Values estimated by a neural network (not first-principles results).

crystal, symmetry, case, functional, result
Te2VB5 (130) surface, Cmcm, -, ML-RPBE, Cl adsorption energy (RPBE) -0.94 eV
MnSc3N4, R-3m, (01-18) surface, ML-r2SCAN, meta-GGA (r2SCAN) adsorption energy for *O -0.09 eV
IrCo (110) surface, Pm-3m, -, ML-RPBE, ΔE_CH3* (RPBE) 0.68 eV
SrAg6B4, Pm, (011) surface, ML-RPBE, C adsorption energy (RPBE) 3.17 eV
BaNi2As4Pd (131) surface, Cmmm, -, ML-r2SCAN, meta-GGA (r2SCAN) adsorption energy for *O 0.09 eV
InNb3O9 (10-1) surface, P21/m, -, ML-RPBE, H adsorption energy (RPBE) 0.35 eV
CoPdSi (101) surface, Pnma, -, ML-RPBE, O adsorption energy (RPBE) 0.12 eV
Sr3Bi6Pd2Pt4, C2/m, (111) surface, an ML model of the study of adsorption in HSE06 (starting from r²SCAN's structures), DFT-HSE06 adsorption energy of atomic oxygen 0.69 eV
Co5Cu, P-62m, (0001) surface, ML-r2SCAN, meta-GGA (r2SCAN) adsorption energy for *S -2.07 eV
AlTa, P63/mmc, (10-10) surface, an ML model of the study of adsorption in HSE06+D4 (starting from r²SCAN+rVV10's structures), adsorption energy of sulfur from HSE06 with the D4 dispersion correction -2.73 eV
Y11Hf2HgN14, Amm2, (100) surface, an ML model of the study of adsorption in HSE06+D4 (starting from r²SCAN's structures), adsorption energy of nitrogen from HSE06 with the D4 dispersion correction 0.42 eV
CuTi4Se8, F-43m, (100) surface, an ML model of the study of adsorption in HSE06+D4 (starting from r²SCAN's structures), adsorption energy of hydrogen from HSE06 with the D4 dispersion correction 0.36 eV